Properties predicted by machine learning for real and hypothetical materials (not first-principles results)

Formula & Space group & Method & Resistivity times mean free path along worst axis [×10⁻¹⁶ Ω m²] \\
\hline
monoclinic Sc6Se2S & #12 & ML-r2SCAN & 41.3 \\
monoclinic Mn2La4N & #12 & ML-r2SCAN & 57 \\
monoclinic ZnMg2Si & #11 & ML-r2SCAN & 37.7 \\
monoclinic Mo4Bi3CaO14 & #5 & ML-r2SCAN & 138 \\
orthorhombic In3RuY3Ge2 & #31 & ML-r2SCAN & 57 \\
orthorhombic Pt3Sc2Sr & #62 & ML-r2SCAN & 25.5 \\
tetragonal HfZr2Ba5 & #140 & ML-r2SCAN & 67 \\
monoclinic TaHfTe4 & #12 & ML-r2SCAN+rVV10 & 108 \\
tetragonal InCoRhMn & #119 & ML-r2SCAN & 25.5 \\
Ba12Sr6Mg & P2/m & ML-r2SCAN & 98 \\
orthorhombic Mg8Ga14Ge14Pt3 & #65 & ML-r2SCAN & 73 \\
hexagonal Zr5Sb3Se & #193 & ML-r2SCAN & 28.7 \\
orthorhombic Ru6RhSc5 & #71 & ML-r2SCAN & 17.5 \\
Sr8Mg2Cu & C2/m & ML-r2SCAN & 36.7 \\
triclinic SnMg8LaLiSb & #1 & ML-r2SCAN & 35.2 \\
monoclinic Hf2Sc6C & #15 & ML-r2SCAN & 52 \\